Surrogate-model predictions

Compound & Method & Remark & Interfacial work of separation [J/m2] \\
\hline
layered boron nitride-structured BN(0001) covered by Sr(111) & ML-predicted r2SCAN+rVV10 & this method failed its lab check & 0.26 \\
film of tetragonal TaAs(001) on cubic BP(110) & ML-predicted r2SCAN+rVV10 & this method failed a lab check: work of separation & 3.5 \\
F-43m CdS(100) on P4/nmm NdOCl(001) & ML-predicted r2SCAN+rVV10 & - & 0.51 \\
film of cubic LaPb$_{3}$(111) on rhombohedral Sb(0001) & ML-predicted r2SCAN+rVV10 & - & 0.62 \\
P-4m2 AlInAs2(100) [zincblende (110)] on Fddd Ag2SO4(011) & ML-predicted r2SCAN+rVV10 & - & 1.58 \\
R32 Ni3S2(10-11) on Pm-3m HoMg(100) & ML-predicted r2SCAN+rVV10 & - & 2.98 \\
Pm-3m NbIr3(110) on P2/c YTaO4(001) & ML-predicted r2SCAN+rVV10 & this method failed a lab check: work of separation & 1.85 \\
film of orthorhombic Ir$_{2}$Si(100) on cubic MgS(100) & ML-predicted r2SCAN+rVV10 & this method failed a lab check: work of separation & 1.53 \\
I4/mcm Mo5Si3(110) on Pm-3m LaPd3(110) & ML-predicted r2SCAN+rVV10 & - & 3.44 \\
Pt(111) on Ta-ended Ta2AlC(0001) (211 MAX structure) & ML-predicted r2SCAN+rVV10 & this method has passed no lab check, and failed one on pairs that react & 6.01 \\
film of tetragonal V$_{3}$B$_{2}$(100) on cubic Cu$_{3}$Au(100) & ML-predicted r2SCAN+rVV10 & - & 4.53 \\
film of monoclinic TaSe$_{3}$(001) on cubic ZrO$_{2}$(110) & ML-predicted r2SCAN+rVV10 & this method failed a lab check: work of separation & 0.5 \\
I41/amd In2S3(001) on I4/mmm Ba4Sb2O(001) & ML-predicted r2SCAN+rVV10 & - & 0.87 \\
I-42m V3S(110) on I4/mcm Mo5Si3(100) & ML-predicted r2SCAN+rVV10 & - & 4.19 \\
Pnma ThS2(001) on P-3m1 PtS2(0001) & ML-predicted r2SCAN+rVV10 & - & 0.45 \\
film of tetragonal W$_{5}$Si$_{3}$(110) on trigonal AlAsO$_{4}$(01$\bar{1}$2) & ML-predicted r2SCAN+rVV10 & this method failed a lab check: work of separation & 2.4 \\